Learned estimates of DFT results for possibly hypothetical materials (not first-principles results).

crystal  symmetry  theory  stiffness coefficient c66 [GPa]
InNi₈AgSb₂  Ima2  ML-r²SCAN  62.0